Surrogate-model predictions

ML-predicted r²SCAN+rVV10 gives a P6₃/mmc PtSn(101̄1)/F4̄3m InAs(100) junction (remark: this method failed a lab check: work of separation) a work of separation (WoS) of 1.61 J m-2. ML-predicted r²SCAN+rVV10 gives the TiN(001)/β-gallia-structured Ga₂O₃(010) interface (remark: this method failed a lab check: a work of adhesion's change between two substrates) an interfacial cleavage energy of 1.97 J m-2.